Estimated by a model fitted to DFT

We ran ML-predicted r2SCAN+rVV10 on cubic LuRh2 (110) deposited on orthorhombic Rb2ZnCl4 (010) (remark: this method failed a lab check: work of separation) and found that its work of interfacial separation is 0.82 J m⁻².